Estimates for ideal, clean interfaces

Compound, Method, Remark, Work of separation [J/m²]
tetragonal MoSi2(001) on cubic RuSi(100), ML-r²SCAN+rVV10, this method failed a lab check: work of separation, 4.21
Rh(001) on a Mo-terminated Mo3Si(110) substrate, ML-r²SCAN+rVV10, "this method has passed no lab check, and failed one on pairs that react", 5.58
orthorhombic CuSe2(010) on trigonal Zr5Te6(11-20), ML-r²SCAN+rVV10, -, 1.51
cubic ZrRh3(100) on zinc-blende AgI(110), ML-r²SCAN+rVV10, this method failed a lab check: work of separation, 1.71
antiperovskite Ti3AlC(100) on orthorhombic FeSe2(101), ML-r²SCAN+rVV10, this method failed a lab check: work of separation, 2.57
Pm-3m SmRh(111) on Pm-3m TiRu(110), ML-r²SCAN+rVV10, -, 3.65
cubic YIr2(111) on β-Co(100), ML-r²SCAN+rVV10, -, 3.46
rutile-type IrO2(110) on cubic TiIr3(100), ML-r²SCAN+rVV10, -, 4.1